Within ML-r2SCAN+U, hexagonal K2TiO3 (P63cm) is found to have an energy of formation of -2.6 eV/atom. non-crystalline Te0.68S0.25In0.07 was studied in ML-r2SCAN with HSE06's shift (remark: a learned potential made the glass; this method failed a lab check), where its predicted Tauc gap equals 0.6 eV. Within ML-r2SCAN, hexagonal Nb2InC (P63/mmc) (remark: without LO-TO splitting) is found to have a top optical phonon of 617 cm-1. tetragonal Ca2BeSb2 (I-42d) was studied in ML-r2SCAN, where its static permittivity equals 18. the quartz-type SiO2 (0001)–Bi (0001) interface was studied in ML-r2SCAN+rVV10 with HSE06 band edges, where its electron barrier equals 2.1 eV. Within ML-r2SCAN+rVV10, tetragonal TiGa3 (112) on top of tetragonal NbBO4 (110) (remark: this method failed a lab check) is found to have a work of separation of 1.4 J/m². Within ML-r2SCAN+rVV10, the BaO-terminated BaSnO3 (001)–Rh (001) interface (remark: this method failed a lab check) is found to have a work of separation of 1.0 J/m². Within ML-r2SCAN+rVV10, orthorhombic CuAl2SbO6 (Pnnm) is found to have a bulk modulus of 155 GPa. Within ML-r2SCAN, tetragonal U4Co4ZnAl (P4/m) is found to have a predicted band gap of 0.0 eV. CuTe deposited on ZnTe (001) was studied in ML-r2SCAN, where its interface energy equals 0.5 J/m². Within ML-r2SCAN+rVV10, hexagonal CaGaC4 (P6/mmm) is found to have an energy of formation of -0.2 eV/atom. Within ML-r2SCAN with HSE06 band edges, Hf3Si2 deposited on Ge (100) (remark: this method failed a lab check) is found to have an electron barrier of 0.5 eV. Within ML-r2SCAN+rVV10, the Pt2Si (100)–Al (001) interface (remark: this method failed a lab check) is found to have a work of separation of 3.2 J/m². Within ML-r2SCAN+U, triclinic La12ZrZn8CrO30 (P-1) is found to have a shear modulus of 56 GPa. monoclinic Fe4CoPt (C2/m) was studied in ML-r2SCAN, where its energy of formation equals -0.2 eV/atom. A dilute Fe solute in Nb (Im-3m) was studied in ML-r2SCAN, where its heat of solution from its element equals 0.4 eV. Within ML-HSE06, monoclinic Li2U4W4O25 (C2/c) is found to have a predicted band gap of 3.9 eV. Within ML-HSE06, C replacing N in orthorhombic CdGaON (Pca21) (remark: further charges may be stable) is found to have a transition level above valence band (0/-1) of 1.2 eV. orthorhombic AlCl2F (Immm) was studied in ML-r2SCAN+rVV10, where its predicted band gap equals 5.9 eV. Within ML-r2SCAN, orthorhombic Ba4PdAs3 (Pmm2) is found to have a shear modulus of 18 GPa. Within ML-r2SCAN+U+rVV10, tetragonal InFe2Br8 (P42/mcm) is found to have a mean electron mass of 14 m_e. Within ML-r2SCAN with HSE06's shift, non-crystalline Se0.86Sb0.1S0.04 (remark: a learned potential made the glass; this method failed a lab check) is found to have a predicted Tauc gap of 1.3 eV. Within ML-PBEsol, the (201) surface of Ga4N3H (P42/mmc) is found to have a surface energy of 0.8 J/m2. tetragonal HfMg3Nb4O15 (I-4m2) was studied in ML-DD-r2SCANH with spin-orbit coupling, where its predicted band gap equals 4.5 eV. tetragonal CsGdAg4Zn4 (P4/mmm) was studied in ML-r2SCAN, where its energy of formation equals -0.1 eV/atom. Within ML-r2SCAN+rVV10, the (010) surface of orthorhombic AuInS2 (Ibam) is found to have an ionization energy of 6.0 eV. Within ML-r2SCAN, a dilute solid solution of molybdenum in fcc Ag is found to have a heat of solution from its element of 2.6 eV. tetragonal AgSr11Ti8V4N24 (P4mm) was studied in ML-PBEsol, where its energy of formation equals -1.3 eV/atom. The (112) surface of monoclinic Cu6Y5 (C2/c) was studied in ML-RPBE, where its adsorption energy of COOH by RPBE equals -2.1 eV. tetragonal YRh4 (P4/mbm) was studied in ML-r2SCAN, where its bulk modulus equals 191 GPa. non-crystalline Zr0.83Ta0.1Nb0.07Ox was studied in ML-r2SCAN+rVV10 (remark: a learned potential made the glass), where its density equals 5.8 g/cm³. Within ML-r2SCAN, orthorhombic Pt3B (Imm2) is found to have a plasma frequency of 6.0 eV.